Estimated by a model fitted to DFT

We ran estimated r2SCAN+rVV10 on a Pm-3m Ti3InN(100)/Pm-3m VTc(110) junction and found that its work of separation is 4.13 J/m².
We ran estimated r2SCAN+rVV10 on Fm-3m Co2FeAl(100) on Im-3m Cr(100) and found that its work of separation is 4.27 J/m².
When a P63/mmc Nb2GaC(0001)/Pcca BiGaO3(001) junction is calculated with estimated r2SCAN+rVV10 (remark: this method failed a lab check: work of separation), the work of separation is 2.48 J/m².
We ran estimated r2SCAN+rVV10 on Al(111) deposited on SrO(001) (remark: this method failed a lab check: a work of adhesion's change between two substrates) and found that its work of separation is 0.99 J/m².